crystal	space group	theory	result
Au10 Mg9 Pd3 Sc8	No. 194	ML-r²SCAN	ε$_{2}$^inter(1.25 eV) 30.8
As2 Pd2 Sr1	No. 139	ML-r²SCAN	resistivity–mean free path product (ρλ) 15.3 ×10⁻¹⁶ Ω m²